compound	functional	remark	E [GPa]
amorphous B14Hf22Ta64	ML-DFT (r2SCAN)	a learned potential made the glass; the modulus is about 15% above a fully relaxed glass's	143
amorphous B2O3-Al2O3-SiO2 (20.6 mol% Al2O3 and 13.1 mol% SiO2, balance B2O3)	ML-r2SCAN+rVV10	a learned potential made the glass	42.3
amorphous Zr0.86B0.14OxNy (N/(N+O) = 0.77)	ML-r2SCAN+rVV10	a learned potential made the glass	153
amorphous Pt48Si21Nb17Ge14 oxide	ML-r2SCAN+rVV10	a learned potential made the glass	64